Estimates, from a fitted model

Columns: ML-estimated dielectric constant ε_∞; ML-estimated total thermal conductivity [W/mK]; ML-estimated melting point [kelvin]; ML-estimated volume per atom [Å³]; ML-estimated bulk modulus [gigapascals]
K12Sn2Se5S5 3.53, 0.93, 1038, 31.9, 19
GaO 3.95, 20.1, 1619, 14.67, 100
Cu3Ho6Rb2O13 4.32, 2.81, 2090, 13.61, 120
CoCrY2Se6 11.0, 1.02, 1426, 21.2, 69
SnIn2S 12.5, 1.86, 716, 29.3, 48
Al0.24In0.76N 5.8, 23.4, 1824, 14.01, 150
S2Co3O8 (Pmn21) 3.07, 2.95, 1190, 11.84, 74
SiH4 2.37, 6.9, 104, 13.79, 3.5
WAl6O12 3.60, 5.4, 1921, 9.68, 200
Al0.6336C0.0064In0.13Ga0.23N 4.55, 11.5, 2152, 11.26, 190
LaMnAsO0.8S0.2 8.2, 3.86, 1714, 19.85, 69
CSn 8.9, 161, 1450, 15.80, 140
TlYS2 6.7, 1.46, 1578, 25.7, 48
Rb3P 6.3, 0.76, 873, 40.6, 14
NiEu2SrF10 2.35, 1.98, 1301, 13.18, 75
Al0.85In0.15N 4.44, 15.2, 2329, 11.09, 190